According to ML-r2SCAN meta-GGA, triclinic LiHf2ZrS6 (P1) has a zero-point energy of 39.2 meV/atom.
At the ML-r2SCAN meta-GGA level, rhombohedral Al3Pt4 (R-3) shows a single-crystal elastic constant C44 of 47.2 GPa.
At the ML-r2SCAN meta-GGA level, tetragonal ordered Al1.5Ga1.5Sb2AsSe6 (I-42m) shows a Young's modulus of 41.0 GPa.
At the ML-r²SCAN+rVV10 level, orthorhombic Y3Ni4 (Cmcm) shows an atomic volume of 18.0 Å³/atom.